ML estimates for possibly hypothetical materials.

Ca0.5Pb0.5Zr0.5Sn0.5O3/BaSnO3 heterojunction grown on SrTiO3(001) by an ML model of a dielectric-dependent hybrid with spin–orbit coupling (remark: this method failed a lab check) -> Ec(BaSnO3) - Ec(Ca0.5Pb0.5Zr0.5Sn0.5O3) -2.33 eV
CaxPb1−xSnO3 (x = 0.5)/SrZrxTi1−xO3 (x = 0.25) heterojunction grown on AgNbO3(001) by an ML model of a dielectric-dependent hybrid with spin–orbit coupling (remark: this method failed a lab check) -> Ec(SrZr0.25Ti0.75O3) - Ec(Ca0.5Pb0.5SnO3) -0.61 eV
KxNa1−xTaO3 (x = 0.5)/KNbxSb1−xO3 (x = 0.5) heterojunction grown on KTa0.75Nb0.25O3(001) by an ML model of a dielectric-dependent hybrid with spin–orbit coupling (remark: this method failed a lab check) -> Ec(KNb0.5Sb0.5O3) - Ec(K0.5Na0.5TaO3) 0.38 eV
β-Al0.25In0.5Ga1.25O3/β-Al0.25Ga1.75O3 on β-Ga2O3(010) by an ML model of a dielectric-dependent hybrid with spin–orbit coupling (remark: this method failed a lab check) -> Ec(β-Al0.25Ga1.75O3) - Ec(β-Al0.25In0.5Ga1.25O3) 0.56 eV